{"compound": "trigonal B4 S9 Sb2", "space_group": "P-3c1", "system": "at a temperature of 300 K", "method": "ML-r²SCAN", "isotopically pure lattice thermal conductivity [W/m·K]": 1.59}
{"compound": "orthorhombic Ca2 Ga4 O18 Si5", "space_group": "Cccm", "method": "ML-r²SCAN", "isotopically pure average lattice thermal conductivity at room temperature (r2SCAN, BTE) [W/m·K]": 3.9}
{"compound": "trigonal Fe2P2O7 (iron(II) pyrophosphate)", "space_group": "P31m", "system": "at a temperature of 300 K", "method": "ML-r2SCAN+U", "isotopically pure lattice thermal conductivity [W/m·K]": 2.93}
{"compound": "NaB13C2", "space_group": "Imma", "system": "at 300 K", "method": "ML-r²SCAN", "isotopically pure lattice thermal conductivity [W/m·K]": 33}